Task: estimate the ML-DFT-r2SCAN result for Pd₁₈Cu₆V₆Mn₃Mg₂ [R3m, #160].
Answer: hydrostatic bulk modulus 158 GPa

Q: What does ML-DFT-r2SCAN give for Mn₂VTi₃ [P4/mmm, #123]?
A: The hydrostatic bulk modulus is 84 GPa.

Task: estimate the ML-DFT-r2SCAN result for CdSn [P4/nmm, #129].
Answer: hydrostatic bulk modulus 46 GPa

Q: What does ML-DFT-r2SCAN give for GaAuLa [Pnma, #62]?
A: The hydrostatic bulk modulus is 79 GPa.

Task: estimate the ML-DFT-r2SCAN result for W₂Ta₃B₁₂ [R3̄m, #166].
Answer: hydrostatic bulk modulus 304 GPa

Q: What does ML-DFT-r2SCAN give for MgGd₂ [Pnma, #62]?
A: The hydrostatic bulk modulus is 38 GPa.

Task: estimate the ML-DFT-r2SCAN result for Y4Cu5As8 [Amm2].
Answer: hydrostatic bulk modulus 95 GPa

Q: What does ML-DFT-r2SCAN give for La2YInP4 [P2/m]?
A: The hydrostatic bulk modulus is 77 GPa.